Formula, Space group, Method, Remark, Result
Co₃GaO₆, R3, ML-r2SCAN meta-GGA, -, bulk modulus B_0 265 GPa
Gd₂HgS₄, I4̄2d, ML-r2SCAN+rVV10, without LO-TO splitting, highest optical phonon frequency at Γ 321 cm^-1
ScIr/ZnO(101̄0), -, ML-r2SCAN with HSE06 band edges, this method failed a lab check, electron Schottky barrier -0.25 eV
Sc₇Ga₇CoIr₁₅, P4/mmm, ML-r2SCAN meta-GGA, -, ΔH_f -0.83 eV atom⁻¹